Surrogate-model predictions

rhombohedral PdCoO2(01-12)/orthorhombic LaYO3(100) stack; surrogate r2SCAN+rVV10 (remark: this method failed a lab check: work of separation); work of separation 1.74 J/m2
I4/mmm Y2BiO2(101) on Pnma Ni2Ge(100); surrogate r2SCAN+rVV10; work of separation 1.6 J/m2
Zn(0001)/Ta2O5(111) (B-type pentoxide type); surrogate r2SCAN+rVV10 (remark: this method failed a lab check: a work of adhesion's change between two substrates); work of separation 0.41 J/m2
P63/mmc Hf(10-11) on R-3m Bi2GeTe4(0001); surrogate r2SCAN+rVV10 (remark: this method failed a lab check: work of separation); work of separation 2.08 J/m2
cubic MgSe2(100)/orthorhombic Ca3SiO(100) stack; surrogate r2SCAN+rVV10; work of separation 1.55 J/m2
P-6m2 TaN(11-20) on P4/nmm PrOBr(001); surrogate r2SCAN+rVV10 (remark: this method failed a lab check: work of separation); work of separation 0.62 J/m2
hexagonal Ru(10-10)/hexagonal NiAs(10-10) stack; surrogate r2SCAN+rVV10; work of separation 3.24 J/m2
cubic LuMg(110)/CsCl-type TmTl(110) stack; surrogate r2SCAN+rVV10; work of separation 2.24 J/m2
delafossite PtCoO2(0001)/bcc Na(100) stack; surrogate r2SCAN+rVV10; work of separation 3.57 J/m2
cubic RuAl(100)/AuCu3-type TmIn3(100) stack; surrogate r2SCAN+rVV10; work of separation 4.17 J/m2
1T-PtTe2(0001)/rhombohedral KLaTe2(0001) stack; surrogate r2SCAN+rVV10 (remark: this method failed a lab check: work of separation); work of separation 0.23 J/m2
hexagonal Ho(0001)/trigonal SrZn2P2(0001) stack; surrogate r2SCAN+rVV10 (remark: this method failed a lab check: work of separation); work of separation 2.27 J/m2
Pm-3m LaMg(110) on P63/mmc Ta4AlC3(0001); surrogate r2SCAN+rVV10; work of separation 2.88 J/m2
cubic HfN(100)/rhombohedral MoS2(0001) stack; surrogate r2SCAN+rVV10 (remark: this method failed a lab check: work of separation); work of separation 1.24 J/m2
monoclinic Co2Al9(101)/fcc Ni(111) stack; surrogate r2SCAN+rVV10; work of separation 3.93 J/m2
cubic YZn(100)/cubic Cu3Au(100) stack; surrogate r2SCAN+rVV10; work of separation 3.71 J/m2
Pnma GeSe(100) on R-3m MgCN2(11-20); surrogate r2SCAN+rVV10; work of separation 0.38 J/m2
rhombohedral Al2O3(0001)/rhombohedral Y6WO12(10-11) stack; surrogate r2SCAN+rVV10; work of separation 2.27 J/m2
cubic Si(110)/orthorhombic Au2O3(110) stack; surrogate r2SCAN+rVV10; work of separation 4.88 J/m2
orthorhombic BaPdS2(010)/tetragonal ScPO4(100) stack; surrogate r2SCAN+rVV10; work of separation 0.85 J/m2
D022 NbGa3(001)/TaN(11-20) [P-6m2] stack; surrogate r2SCAN+rVV10; work of separation 3.42 J/m2
tetragonal Nd2O2Te(103)/delafossite CuCrO2(1-102) stack; surrogate r2SCAN+rVV10; work of separation 1.08 J/m2
FeB-type ZrGe(110)/orthorhombic Bi2SiO5(100) stack; surrogate r2SCAN+rVV10 (remark: this method failed a lab check: work of separation); work of separation 2.3 J/m2
C15 YRh2(110)/rhombohedral B6P(10-11) stack; surrogate r2SCAN+rVV10 (remark: this method failed a lab check: work of separation); work of separation 4.45 J/m2